Neural-network predictions for known or invented materials (not simulated directly):

ML-r2SCAN+rVV10 run on TlAg2AlSe4 in C2, (100) surface finished: surface energy per unit area = 0.39 J m⁻²
ML-r2SCAN+rVV10 run on hexagonal WSe2(0001) grown on tetragonal BiOI(001) (remark: this method failed a lab check) finished: ideal work of separation = 0.26 J m⁻²